Learned estimates of DFT results for materials that may not exist.

Calculations on tetragonal SrGa4(101) on orthorhombic MgB4(101) with ML-r²SCAN+rVV10 yield a smallest cross-interface atomic separation of 2.2 angstrom. With ML-r²SCAN shifted to the HSE06 gap, we obtain for Sr2PdF8 [C2/m] a direct contribution to the absorption coefficient at 589 nm of 0 per μm. Calculations on BaCaNb2Fe4Pd16Pt4 [P-4m2] with ML-DFT-r2SCAN yield an ε2^inter(2 eV) of 29. With ML-DFT-r2SCAN, we obtain for Y3Ni2Pd2Si4 [Immm] a Debye temperature of 399 K. Calculations on U4Ti4Ga13Co2 [P6mm] with ML-DFT-r2SCAN yield an energy by which FM order is favored over the best competing order of -17 meV per magnetic atom. With ML-r²SCAN+SOC, we obtain for Ag4Al3Os3O12I [P-43n] a CB spin splitting of 0 meV. Calculations on SrNi2Cu [R3m] with ML-DFT-r2SCAN yield an ε2^inter(0.5 eV) of 24. Calculations on YScCr2Se4 [P2/m] with ML-DFT-r2SCAN yield a √⟨v_F²⟩ of 3.9 ×10⁵ m/s. Calculations on Sc5TiB8O2 [P2/m] with ML-DFT-r2SCAN yield a lowest plasmon frequency of 18 eV. With ML-DFT-r2SCAN, we obtain for MnTi4In3 [Pmmm] an ε2^inter(5 eV) of 11. With ML-DFT-r2SCAN, we obtain for the La4Pd7Ge6 (100) surface [C2/m] a mean in-plane tensile surface stress of 1.0 N/m. Calculations on NaTlSe2 [R-3m] with ML-r²SCAN shifted to the HSE06 gap yield a direct contribution to the absorption coefficient at 589 nm of 16 per μm. Calculations on C18H24N2O4 [P-1] with ML-r²SCAN+SOC yield a spin splitting of the valence band of 0.0 meV. Calculations on Nb4CrMn2Be6 [R-3m] with ML-DFT-r2SCAN yield a Young's modulus E of 269 GPa. With ML-DFT-r2SCAN, we obtain for BaScO(BO3) [Pnma] (at T = 300 K) a phonon frequency below which 50% of the heat is carried of 58 cm-1. With ML-DFT-r2SCAN, we obtain for Hf2Rh2In [P4/mbm] a resistivity × MFP along the best axis of 13 ×10⁻¹⁶ Ω m².